Estimated by a model fitted to DFT

formula  system  method  binding energy evaluated at the conduction band's bottom [eV]
cubic diamond (C)  first-neighbour pair formed by one B atom in place of a host C atom and Si at a site normally held by C  ML-estimated HSE06  -1.37